Mg₂AgCd₈ (space group P4/mmm, no. 123) by ML-r2SCAN => plasma frequency 7.45 eV
Ca₃Hf₁₀Mg₁₀Co₂Ge₁₀ (space group R3̄m, no. 166) by ML-r2SCAN => plasma frequency 1.93 eV
Rh₈Pt (space group I4/mmm, no. 139) by ML-r2SCAN => plasma frequency 7.89 eV
TiTaMnFe (space group F4̄3m, no. 216) by ML-r2SCAN => plasma frequency 3.55 eV
Zr₃Ru₂Pt (space group P4/mmm, no. 123) by ML-r2SCAN => plasma frequency 4.92 eV
SrSbAs (space group Cmm2, no. 35) by ML-r2SCAN+rVV10 => plasma frequency 3.65 eV
Y₆InSe₃Te₂ (space group C2/m, no. 12) by ML-r2SCAN => plasma frequency 3.33 eV
ordered Ba₀.₅Ca₀.₅NiGe₂Pd (space group P31m, no. 157) by ML-r2SCAN => plasma frequency 4.54 eV
Sr2Ni5Ga4 (space group Fmmm) by ML-r2SCAN => plasma frequency 3.25 eV
ScTiC2 (space group R-3m) by ML-r2SCAN => plasma frequency 5.76 eV
dithorium triselenide (space group Pnma, no. 62) by ML-r2SCAN+rVV10 => plasma frequency 1.82 eV
Sn3Pt7Si4 (space group P-1) by ML-r2SCAN => plasma frequency 3.54 eV
CaYMg₂Au₄ (space group I4̄m2, no. 119) by ML-r2SCAN => plasma frequency 5.73 eV
Ca₂Rh₃CuSn₄ (space group P4̄m2, no. 115) by ML-r2SCAN => plasma frequency 4.38 eV
In₂SnAs₃ (space group I4/mmm, no. 139) by ML-r2SCAN+rVV10 => plasma frequency 6.49 eV
Pd₄AlGe₃ (space group Amm2, no. 38) by ML-r2SCAN => plasma frequency 4.88 eV
Ti3Mn3SiAs2 (space group P-62m) by ML-r2SCAN => plasma frequency 2.22 eV
Re4Al3 (space group R-3) by ML-r2SCAN => plasma frequency 3.01 eV
L21 MnCo₂As by ML-r2SCAN => plasma frequency 5.06 eV
Zn₃Ag₂Pd₃Rh₂ (space group Cmmm, no. 65) by ML-r2SCAN => plasma frequency 4.82 eV
Fe₂Zn (space group C2/m, no. 12) by ML-r2SCAN => plasma frequency 6.03 eV
Au₅Pt₆Zn (space group Immm, no. 71) by ML-r2SCAN => plasma frequency 5.81 eV
Y₂MnPd₈ (space group I4mm, no. 107) by ML-r2SCAN => plasma frequency 3.50 eV
LuZnSn (space group P6₃/mmc, no. 194) by ML-r2SCAN => plasma frequency 2.77 eV
TiCr3Ge2C2 (space group P3m1) by ML-r2SCAN => plasma frequency 2.92 eV
YV₆Ge₆ (space group P6/mmm, no. 191) by ML-r2SCAN => plasma frequency 2.26 eV
Y₈Ta₂Zn₂SnSe₁₀ (space group P3m1, no. 156) by ML-r2SCAN => plasma frequency 1.56 eV
Fe₂CuIn (space group P6₃mc, no. 186) by ML-r2SCAN => plasma frequency 5.50 eV
Dy₁₂Zr₃Cr₆Te₂S (space group P4mm, no. 99) by ML-r2SCAN => plasma energy in r2SCAN 1.78 eV
SmAuPb (space group P2₁/c, no. 14) by ML-r2SCAN => plasma frequency 2.36 eV
WOs (space group Pmma, no. 51) by ML-r2SCAN, from the Fermi surface => mean plasma frequency 6.42 eV
BaCa₂Mn₂Ga₁₁Au₃ (space group P1, no. 1) by ML-r2SCAN => plasma frequency 2.91 eV